crystal  symmetry  case  theory  remark  result
Ga2GeSe4  C2/c  -  ML-HSE  -  estimated band gap 1.5 eV
Cu2Be4HoCa2P6  P3m1  (11-20) surface  ML-r²SCAN  -  work function 4.2 eV
a-Nb0.92B0.08O2.42  -  -  ML-r²SCAN+rVV10  a learned potential made the glass  density 4.0 g/cm³
PbHfxSn1−xO3 (x = 0.25)/SrxPb1−xZrO3 (x = 0.5) heterojunction, pseudomorphic on Ba0.5Pb0.5Hf0.25Sn0.75O3(001)  -  -  an ML model of a dielectric-dependent hybrid + spin-orbit coupling  this method failed a lab check  hole barrier from the first layer into the second -0.3 eV
MgI2(0001)/SiO2(001) (I-42d) interface, fit 3  -  -  ML-r²SCAN+rVV10 with HSE06 band edges  -  valence offset (film less substrate) 2.9 eV
Mn4As2HBr  P-4m2  -  ML-GW (G0W0@r²SCAN)  -  estimated band gap 1.4 eV
SrZrP2O8  C2/c  -  ML-r²SCAN  without LO-TO splitting  highest zone-center phonon frequency 1190 cm⁻¹
Zr2Si deposited on AlGaAs2(110)  -  -  ML-r²SCAN  -  interface energy 0.6 J/m²
Au3NiHf2  P4mm  -  ML-r²SCAN  -  plasma frequency 3.4 eV
Be3Mg3Si6S17  Cmc2_1  -  ML-r²SCANh  -  electronic permittivity 4.4
chlorine in aluminum at 400 K  -  -  ML-r²SCAN  -  free energy of segregation to grain boundaries -1.4 eV
MoNaO2  P6_3/mmc  -  ML-r²SCAN  -  mean linear thermal expansion at 300 K 13 ppm/K